Crystal; Symmetry; System; Functional; Remark; Result
SrAg₂SiS₄; I-42m; -; ML-r2SCAN+rVV10; without LO-TO splitting; highest zone-center phonon 518 cm⁻¹
In (101) on SnO₂ (101); -; -; ML-r2SCAN+rVV10 with HSE06 band edges; -; electron barrier -0.29 eV
LaY₀.₂₅Al₀.₇₅O₃/Ag₀.₅Na₀.₅TaO₃ grown on Ba₀.₅Pb₀.₅TiO₃(001); -; -; an ML model of a dielectric-dependent hybrid + spin-orbit coupling; this method failed a lab check; electron barrier from the first layer into the second -2.31 eV
Fe-In compound Fe₃In; Fm-3m; (210) slab; ML-r2SCAN meta-GGA; -; surface energy 1.48 J/m²
yttrium zinc tin carbide Y₂ZnSnC; P4/mmm; -; ML-r2SCAN meta-GGA; -; bulk modulus 91 GPa
glassy Ge₃₂As₁₀Se₅₈ (at.%); -; -; ML-r2SCAN+rVV10; a learned potential made the glass; density 4.38 g/cm³
Fm-3m Pd(100) on P42/mnm Bi2MgO6(110); -; -; ML-r2SCAN+rVV10 with HSE06 band edges; this method failed a lab check; electron barrier -0.81 eV
Ba₂BiSbS₅; Cmc2₁; -; ML-r2SCAN+rVV10; -; predicted band gap 0.69 eV
thallium calcium oxide TlCa₃O₂; Cmcm; (130) slab; ML-r2SCAN meta-GGA; -; work function 2.74 eV
RuO₂ (110)–ML Bi₂Se₃ interface; -; -; ML-r2SCAN+rVV10 with HSE06 band edges; this method failed a lab check; electron barrier -0.09 eV
KHg5Cl11; C2/m; -; ML-r2SCAN and r2SCAN+rVV10; -; static dielectric constant 11.3
BSbO₄; I-42m; -; ML-r2SCAN meta-GGA; -; mean lattice thermal conductivity with one isotope of each element at 300 K by the Boltzmann equation in r2SCAN 27.7 W/(m K)
Ir-Cu-Au compound IrCu₂Au₅; I4/mmm; -; ML-r2SCAN meta-GGA; -; plasma frequency 4.90 eV
glassy Hf₅₄Si₁₇Te₇S₂₂ (at.%); -; -; ML-r2SCAN with HSE06's shift; "a learned potential made the glass; this method failed a lab check"; predicted Tauc gap 2.69 eV
C₆H₁₂F₆O₈S₄Sr; C2/c; -; ML-r2SCAN+rVV10; -; predicted band gap 5.50 eV
amorphous As51Ge29Ta20; -; -; ML-r2SCAN+rVV10; a learned potential made the glass; Young's modulus 66 GPa